Neural-network predictions for possibly hypothetical materials:

At the ML-r2SCAN+rVV10 level, the (310) face of V3Sb (Pm-3n) shows a work function Φ of 4.14 eV.
At the ML-DFT (PBEsol) level, the (010) face of Pd2Cu4V5Y5 (Pmma) shows a work function Φ of 3.27 eV.
According to ML-DFT (r2SCAN), the (211) face of Pt6Ca3Si2 (Im-3m) has a work function Φ of 3.64 eV.
According to ML-DFT (r2SCAN), the (0001) face of PbTi5C4 (P63/mmc) has a work function Φ of 4.73 eV.